Surrogate-model predictions

Pm-3m TbZn(110) on Fd-3m LuIr2(110) | surrogate r2SCAN+rVV10 | work of separation 4 J/m²
CaBr₂ (010) covered by MgAg (110) | surrogate r2SCAN+rVV10 (remark: this method failed a lab check: work of separation) | work of separation 0.3 J/m²
YB₄ (001) covered by TaAs₂ (20-1) | surrogate r2SCAN+rVV10 | work of separation 2.41 J/m²
KF (100) covered by Y₃Ge₅ (001) | surrogate r2SCAN+rVV10 (remark: this method failed a lab check: work of separation) | work of separation 0.24 J/m²
Al3Sc(111) on SiO2(100) (rutile structure) | surrogate r2SCAN+rVV10 (remark: this method failed a lab check: a work of adhesion's change between two substrates) | work of separation 0.43 J/m²
CoAl(110) on La2SiO5(−101) (X1 oxyorthosilicate structure) | surrogate r2SCAN+rVV10 (remark: this method failed a lab check: a work of adhesion's change between two substrates) | work of separation 1.26 J/m²
Cmcm ZrSi(010) on Fd-3m LuIr2(100) | surrogate r2SCAN+rVV10 | work of separation 4.33 J/m²
Fe (110)/S-terminated Ti₂SC (0001) interface | surrogate r2SCAN+rVV10 (remark: this method has passed no lab check, and failed one on pairs that react) | work of separation 2.55 J/m²